Estimates, from a fitted model

For each compound: ML-estimated Debye temperature Θ_D [K]; ML-estimated bulk modulus [GPa]; ML-estimated coefficient of linear thermal expansion [10⁻⁶/K]; ML-estimated thermal conductivity [W/(m K)]
YSc12Al4Os2 | 359 82 11 2.1
PrIrGe4Si2 | 306 107 12 10
CsFe2Te2 | 160 24.7 24 1.0
Ni4As3P7C3O23 | 410 52 11 3.7
P-6m2 NaP4Rh6 | 360 192 11 15
Nb2Bi2O7 | 321 108 7.6 1.6
TbPd2B2C | 359 181 9 15
CeAlSi2Mo2 | 378 134 9 3.9
FeNiAs | 309 147 15 2.9
InOs4P12 | 479 183 6.6 7.7
Cr2.97In0.03Co | 516 201 10 7.4
Fm-3m Pd0.19Rh0.81 | 441 250 9 110
Si2O | 527 66 7.9 21
Ba3Li | 115 9.1 24 8
WSn2 | 297 127 11 14
Ho(TiSn)6 | 360 104 11 6.7